Machine-learning estimates, not calculations

bixbyite Y2O3, copper interstitial next to interstitial fluorine; estimated HSE06; neutral binding energy 4.29 eV
wurtzite gallium(III) nitride, complex formed by carbon at an interstitial site and vanadium at an interstitial site; ML-estimated HSE06 (remark: shallow levels aren't counted); (+/0) donor level above the valence band 2.8 eV